These calculated values have been blurred a little, so none is exact

Task: estimate the approximate DFT-HSE06 result for a strontium-on-hafnium substitution next to the hydrogen interstitial (Sr(Hf)–H(i)) in baddeleyite-type HfO2 (remark: the host may rearrange around Sr_Hf–H_i(+2); a lower state of Sr_Hf–H_i(+2) may be missing; the host may rearrange around Sr_Hf(+2)).
Answer: binding energy of the complex (energy released on pairing) for Fermi level at the host's own trapped hole's level -0.61 eV

Task: estimate the approximate DFT-r2SCAN result for Ru(i) migration in GaN [P63mc] (wurtzite, charge state +2) (remark: At the highest saddle the closed shell isn't the lowest electronic state; If the spin changes on the way, to 2 unpaired electrons, the barrier in r2SCAN could be as low as 2.25 eV; If the spin changes on the way, to 2 unpaired electrons, the barrier in HSE06 could be as low as 2.46 eV).
Answer: E_mig within the (0 0 1) plane 2.52 eV

Task: estimate the approximate DFT-HSE06 result for an aluminum-on-zirconium substitution next to a tantalum-on-zirconium substitution (Al(Zr)–Ta(Zr)) in monoclinic ZrO2.
Answer: (-/0) defect level above the top of the valence band 4.77 eV

Q: What does approximate DFT-HSE06 give for a gallium-on-aluminum substitution next to a nitrogen-on-oxygen substitution (Ga(Al)–N(O)) in alpha-Al2O3 [R-3c] (remark: Ga_Al–N_O(+4) may not be converged)?
A: The (3+/4+) defect level above the top of the valence band is 0.31 eV.

Task: estimate the approximate DFT-HSE06 result for a missing tin atom next to the hydrogen interstitial (V(Sn)–H(i)) in rutile SnO2 [P42/mnm] (remark: v_Sn–H_i(+1) can rearrange into a lower defect; the host may rearrange around v_Sn–H_i(+1); v_Sn–H_i can rearrange into a lower defect; v_Sn(0) can rearrange into a lower defect; the host may rearrange around v_Sn(0); v_Sn can rearrange into a lower defect).
Answer: binding energy of the complex (energy released on pairing) for Fermi level at the valence band maximum 1.64 eV

Task: estimate the approximate DFT-HSE06 result for Si on Ga's site next to Zn on Ga's site in β-Ga2O3 [C2/m].
Answer: binding energy of the complex (energy released on pairing) for Fermi level in the middle of the gap 0.57 eV

Q: What does approximate DFT-HSE06 give for Ga on Zn's site next to Ga on Zn's site in wurtzite ZnO [P63mc]?
A: The binding energy of the complex (energy released on pairing) for Fermi level at the valence band maximum is -0.32 eV.

Task: estimate the approximate DFT-HSE06 result for Ta on Hf's site next to Y on Hf's site in HfZrO4 [Pc] (an ordered alloy).
Answer: binding energy of the complex (energy released on pairing) for Ta(Hf)^{×} + Y(Hf)′ ⇌ (Ta(Hf)-Y(Hf))′ -0.09 eV